According to ML-r2SCAN+rVV10, a film of cubic Pd3Sn(100) on trigonal CdAs2O6(10-10) (remark: this method failed a lab check) has a work of interfacial separation of 1.51 J m⁻².

At the ML-G0W0 with spin-orbit coupling level, monoclinic Ta2CaBaLi2O8 in Cm shows an estimated energy gap of 4.98 eV.